{"compound": "amorphous (SiO2)0.618(Sc2O3)0.164(La2O3)0.151(TiO2)0.066", "method": "ML-DFT-HSE06", "remark": "a learned potential made the glass", "estimated E_g including tail states [eV]": 5.2}
{"compound": "BS6Y3", "space_group": "Cmc21, #36", "system": "B_{S} center", "method": "ML-DD-RSH-CAM", "remark": "further charges may be stable", "(0/−) thermodynamic transition level above the valence band edge [eV]": 2.4}
{"compound": "MgSc6Se8(100)", "space_group": "Fm-3m, #225", "method": "an ML model of the study of adsorption in HSE06+D4 (starting from r2SCAN+rVV10's structures)", "HSE06+D4 adsorption energy of hydrogen [eV]": 0.1}
{"compound": "Si0.71875Ge0.28125/In0.25Ga0.75As on Si(001)", "method": "ML-HSE06 with spin–orbit coupling", "remark": "this method failed a lab check", "conduction band step from Si0.71875Ge0.28125 to In0.25Ga0.75As [eV]": 0.1}
{"compound": "LiO2Pu", "space_group": "P21/c, #14", "system": "temperature: 300", "method": "ML-DFT-r2SCAN", "average LTC at room temperature excluding isotope scattering, from r2SCAN Boltzmann transport calculations [W m⁻¹ K⁻¹]": 4}
{"compound": "BCaN3Sr2(110)", "space_group": "P4/mmm, #123", "system": "from the bulk band edges", "method": "ML-DFT-r2SCAN", "valence band maximum below the vacuum level [eV]": 2.4}
{"compound": "amorphous C95Mo2N3 at 3.162 g/cm³", "method": "ML-r2SCAN+rVV10", "remark": "a learned potential made the glass", "formation energy per atom (E_form) [eV/atom]": 0.6}
{"compound": "Zr5Zn4Si4", "space_group": "I4/m", "method": "ML-DFT-r2SCAN", "plasma energy ħω_p [eV]": 2.6}
{"compound": "YSn3 on β-Ga2O3(-201)", "method": "ML-r2SCAN with HSE06 band edges", "remark": "this method failed a lab check", "n-type barrier height [eV]": 0.0}
{"compound": "AlAsP (P fraction 0.0625)/In0.1875Al0.8125As0.3125P0.6875 heterojunction on a (001) In0.125Al0.875As substrate", "method": "ML-HSE06 with spin–orbit coupling", "remark": "this method failed a lab check", "valence band step from In0.1875Al0.8125As0.3125P0.6875 to AlAs0.9375P0.0625 [eV]": 0.1}
{"compound": "amorphous (SiO2)0.895(P2O5)0.044(B2O3)0.033(Al2O3)0.028", "method": "ML-DFT-r2SCAN", "remark": "a learned potential made the glass", "ε_s": 3.9}
{"compound": "In2MgN4Pb(010)", "space_group": "Pc, #7", "method": "an ML model of the study of adsorption in HSE06+D4 (starting from r2SCAN+rVV10's structures)", "HSE06+D4 adsorption energy of sulfur [eV]": -0.7}